Surrogate-model predictions

| Formula | Method | Remark | Work of separation W_sep [J/m²] |
|---|---|---|---|
| Sr(001)/Ta-terminated TaN(10−12) (tungsten carbide structure) interface | ML-r²SCAN+rVV10 | this method has passed no lab check, and failed one on pairs that react | 1.7 |
| hexagonal SrPd5(10-10)/α-Ti3SiC2(0001) | ML-r²SCAN+rVV10 | - | 5.1 |
| cubic YB6(110)/tetragonal Ba2CaWO6(112) | ML-r²SCAN+rVV10 | this method failed a lab check: work of separation | 2.1 |
| hexagonal Ti2AlC(0001)/orthorhombic Ba5Sb4(201) | ML-r²SCAN+rVV10 | this method failed a lab check: work of separation | 1.9 |
| cubic BeS(110)/orthorhombic inverse perovskite Sr3SiO(100) | ML-r²SCAN+rVV10 | - | 0.7 |
| cubic ThN(100)/A15 Nb3Au(100) | ML-r²SCAN+rVV10 | - | 3.1 |
| Cu3Au-type VIr3(110)/rhombohedral RbDyS2(10-11) | ML-r²SCAN+rVV10 | this method failed a lab check: work of separation | 1.5 |
| body-centered cubic Ta(110)/D019 Ti3Al(10-10) | ML-r²SCAN+rVV10 | - | 4.3 |
| Mg(0001)/LiF(001) (rock salt type) interface | ML-r²SCAN+rVV10 | this method failed a lab check: a work of adhesion's change between two substrates | 0.2 |
| Fm-3m La(110) on Fm-3m TaN(100) | ML-r²SCAN+rVV10 | - | 2.4 |
| Ta(110)/MgSiN2(100) (β-NaFeO2 type) interface | ML-r²SCAN+rVV10 | this method failed its lab check | 2.7 |
| Im-3m V(110) on Pn-3m Cu2O(110) | ML-r²SCAN+rVV10 | this method failed a lab check: work of separation | 4 |
| P-3m1 PtSe2(0001) on P6222 TaGe2(10-10) | ML-r²SCAN+rVV10 | - | 1.3 |
| hexagonal ZrNi3(10-10)/hexagonal Zr(0001) | ML-r²SCAN+rVV10 | - | 4.5 |
| C2/c Y2GeO5(20-1) on P42/mnm ZnF2(100) | ML-r²SCAN+rVV10 | - | 1.3 |
| body-centered tetragonal Pa(110)/cubic TmAu(110) | ML-r²SCAN+rVV10 | - | 2.8 |
| Pcca BiGaO3(001) on Pbcn BiVO4(010) | ML-r²SCAN+rVV10 | - | 1.1 |
| inverse perovskite Ti3AlN(110)/cubic TbHg(110) | ML-r²SCAN+rVV10 | - | 3.1 |
| body-centered cubic Ta(110)/tetragonal Ti2N(110) | ML-r²SCAN+rVV10 | - | 3.8 |
| monoclinic Nb2Se3(10-1)/tetragonal Bi2O2Se(103) | ML-r²SCAN+rVV10 | this method failed a lab check: work of separation | 0.5 |
| CsCl-type TiTc(111)/rhombohedral Sb(0001) | ML-r²SCAN+rVV10 | - | 3.4 |
| P6/mmm AlB2(10-12) on P4/mmm BaNb4O6(001) | ML-r²SCAN+rVV10 | - | 2 |
| cubic ZnSe(100)/CrVO4-type InVO4(011) | ML-r²SCAN+rVV10 | - | 1.1 |
| cubic NiAl(110)/tetragonal Cr5B3(112) | ML-r²SCAN+rVV10 | - | 4.2 |
| P63/mmc InGaO3(0001) on Pnma SrZnO2(100) | ML-r²SCAN+rVV10 | - | 1.4 |
| hexagonal Hf5Si3(10-11)/hexagonal CaIn2P2(10-10) | ML-r²SCAN+rVV10 | this method failed a lab check: work of separation | 2 |
| tetragonal Zr3Te(110)/layered perovskite Ca3Ti2O7(100) | ML-r²SCAN+rVV10 | this method failed a lab check: work of separation | 2.2 |
| orthorhombic BaPdS2(110)/rutile-type CoF2(101) | ML-r²SCAN+rVV10 | - | 0.6 |
| hexagonal Ru(0001)/monoclinic La2SiO5(010) | ML-r²SCAN+rVV10 | this method failed a lab check: work of separation | 1 |
| L12 ScRh3(100)/tetragonal Ti5Se4(100) | ML-r²SCAN+rVV10 | - | 2.8 |
| Pnma Pt2Ge3(100) on I41/amd Sn(100) | ML-r²SCAN+rVV10 | - | 2 |
| cubic Laves phase YRh2(111)/tetragonal NbPd3(001) | ML-r²SCAN+rVV10 | - | 3.9 |